Estimates, from a fitted model

Columns: ML-estimated band-gap energy [electronvolts]; ML-estimated enthalpy of formation [eV/atom]; ML-estimated volume per atom [Å^3]; ML-estimated Debye temperature [K]
Li0.24Na0.76Ge2N3 = 3.5 -0.41 12.10 574
Cs0.3Rb1.7LiNbS4 = 3.0 -1.39 29.0 182
Sr5Fe2Br2O7 = 2.3 -2.67 16.87 323
Na2Al2TeS3 = 3.5 -1.30 24.3 248
BaSr2V2O8 = 3.7 -3.08 14.66 364
La2Sn0.6Zr1.4O7 = 4.7 -3.56 14.00 481
Li0.06Zn0.94O = 3.3 -1.82 11.98 424
HgPt2O3 = 1.0 -0.50 13.55 216
Ca0.92Mn0.08SiN2 = 3.5 -1.47 12.32 672
PtS2O8 = 2.4 -1.08 12.97 307
KYbSnS4 = 1.9 -1.37 26.0 203
TbGaAgBS5 = 2.4 -1.08 19.45 281
Ca2NbGaO6 = 3.9 -3.03 11.49 551
Ag2BaSiS4 = 2.4 -1.06 22.8 223
Cu0.2Ag0.8AlSe2 = 2.6 -0.74 23.5 222
Zn0.73Hg0.27Se = 1.4 -0.67 24.0 224
InAs0.68P0.32 = 0.65 -0.33 27.1 258
K7Si3Mo2H3O15 = 2.9 -2.29 14.53 344
LiGa0.21In0.79Te2 = 1.8 -0.70 31.4 179
Ga2SeMoO7 = 4.0 -1.79 14.39 302
chalcopyrite MgSnP2 = 1.9 -0.42 24.7 345
CrAl0.5Fe0.5Bi2O6 (R3c) = 2.2 -1.86 12.37 340
K6YAgPd9S14 = 1.4 -0.85 22.3 212
BiOBr0.87I0.13 = 2.2 -1.15 21.4 163